Neural-network predictions for real and hypothetical materials (not first-principles results).

crystal, functional, remark, result
KTaO3/LaScO3 on KNbO3(001), an ML model of a dielectric-dependent hybrid+SOC, this method failed a lab check, CBO (LaScO3 relative to KTaO3) 2.6 eV
"SrSn0.5Zr0.5O3–KTaO3 heterointerface, pseudomorphic on PbZr0.5Ti0.5O3(001)", an ML model of a dielectric-dependent hybrid+SOC, this method failed a lab check, CBO (KTaO3 relative to SrZr0.5Sn0.5O3) -2.6 eV